Properties predicted by machine learning (not first-principles results).

With ML-r2SCAN+rVV10 with HSE06 band edges, we obtain for monolayer MoSi2N4 on Pd(111) (remark: this method failed a lab check) an electron Schottky barrier of 0.7 eV.